Properties predicted by machine learning for known or invented materials (not first-principles results)

Compound; Functional; Remark; Ec − EF at the interface [eV]
P63/mmc Ti2AlC(0001) on R-3m B6As(01-12); ML-r²SCAN+rVV10 with HSE06 band edges; this method failed a lab check; 1.12
hexagonal AlN (10-10) contacted by W5Si3-type V5Si3 (100); ML-r²SCAN+rVV10 with HSE06 band edges; this method failed a lab check; 2.40
P-6m2 WC(10-11) on Fm-3m CdF2(111); ML-r²SCAN+rVV10 with HSE06 band edges; this method failed a lab check; 0.17
cubic CaS (100) contacted by trigonal TiSe2 (0001); ML-r²SCAN+rVV10 with HSE06 band edges; this method failed a lab check; 2.90
P63/mmc Ta3AlC2(0001) on Pnma YScO3(001); ML-r²SCAN+rVV10 with HSE06 band edges; this method failed a lab check; 2.09
P63/mmc Zn(0001) on P-4m2 AlInAs2(100) [zincblende (110)], fit 4; ML-r²SCAN+rVV10 with HSE06 band edges; this method failed a lab check; 0.63
hexagonal WSe2 (0001) contacted by cubic LaNi2 (110); ML-r²SCAN+rVV10 with HSE06 band edges; this method failed a lab check; 0.45
Pm-3m Ni3Si(110) on P42/mnm GeO2(110); ML-r²SCAN+rVV10 with HSE06 band edges; this method failed a lab check; 0.54
monoclinic V2O5 (001) contacted by face-centered cubic Pt (100); ML-r²SCAN+rVV10 with HSE06 band edges; this method failed a lab check; 0.27
monoclinic Bi2Se3O10 (100) contacted by cubic ZrN (100); ML-r²SCAN+rVV10 with HSE06 band edges; this method failed a lab check; 1.18
orthorhombic PtO2 (010) contacted by bcc Cr (110); ML-r²SCAN+rVV10 with HSE06 band edges; this method failed a lab check; 0.89
chalcopyrite AgAlTe2 (001) contacted by cubic VN (100); ML-r²SCAN+rVV10 with HSE06 band edges; this method failed a lab check; 0.98
Fm-3m ZrN(100) on R-3m B(10-11), fit 2; ML-r²SCAN+rVV10 with HSE06 band edges; this method failed a lab check; 1.67
Pm-3m MgAu(100) on C2/c SrAl4O7(110); ML-r²SCAN+rVV10 with HSE06 band edges; this method failed a lab check; 1.08
Fm-3m Al(111) on Fd-3m Lu2Ti2O7(110); ML-r²SCAN+rVV10 with HSE06 band edges; this method failed a lab check; 0.46
rhombohedral KSmS2 (0001) contacted by hexagonal WN (10-10); ML-r²SCAN+rVV10 with HSE06 band edges; "this method failed a lab check; 4f levels left out"; 2.95
triclinic HfZrO4 (110) [baddeleyite (110)] contacted by orthorhombic PtSi (100); ML-r²SCAN+rVV10 with HSE06 band edges; this method failed a lab check; 1.63
rhombohedral ZnSnF6 (01-12) contacted by β-Co (110); ML-r²SCAN+rVV10 with HSE06 band edges; this method failed a lab check; 0.40
zinc-blende BN (110) contacted by cubic CoAl (110); ML-r²SCAN+rVV10 with HSE06 band edges; this method failed a lab check; 3.04
Im-3m V(110) on R-3m Bi2Te2S(0001); ML-r²SCAN+rVV10 with HSE06 band edges; this method failed a lab check; -0.72
B3 AlSb (110) contacted by cubic LaPt2 (111), lattice match 2; ML-r²SCAN+rVV10 with HSE06 band edges; this method failed a lab check; 0.96
hexagonal MoTe2 (0001) contacted by Zr2Ge (101) (I4/mcm); ML-r²SCAN+rVV10 with HSE06 band edges; this method failed a lab check; 0.33
orthorhombic KO (010) contacted by hexagonal Pt2Si3 (10-10), lattice match 2; ML-r²SCAN+rVV10 with HSE06 band edges; this method failed a lab check; 2.83
I4/mmm In(001) on I-42d CuGaTe2(110); ML-r²SCAN+rVV10 with HSE06 band edges; this method failed a lab check; 0.80
triclinic In4Sn3O12 (01-1) contacted by cubic HfRu (110); ML-r²SCAN+rVV10 with HSE06 band edges; this method failed a lab check; -0.68
cubic GaP (110) contacted by monoclinic MoO2 (10-1); ML-r²SCAN+rVV10 with HSE06 band edges; this method failed a lab check; 1.38
chalcopyrite MgGeAs2 (001) contacted by cubic ZrIr3 (110); ML-r²SCAN+rVV10 with HSE06 band edges; this method failed a lab check; 0.94
tetragonal AgInS2 (101) contacted by cubic ZrIr3 (111), lattice match 2; ML-r²SCAN+rVV10 with HSE06 band edges; this method failed a lab check; 0.19
P4/mmm CoPt(100) on F-43m GaP(110); ML-r²SCAN+rVV10 with HSE06 band edges; this method failed a lab check; 1.31
Fm-3m HoAs(100) on P21/m TiS3(10-1); ML-r²SCAN+rVV10 with HSE06 band edges; "this method failed a lab check; 4f levels left out"; 0.28
tetragonal NiSi3P4 (100) contacted by tetragonal TaP (001); ML-r²SCAN+rVV10 with HSE06 band edges; this method failed a lab check; 0.63
P4132 Ta3Al2C(100) on P4/nmm PbClF(001); ML-r²SCAN+rVV10 with HSE06 band edges; this method failed a lab check; 0.75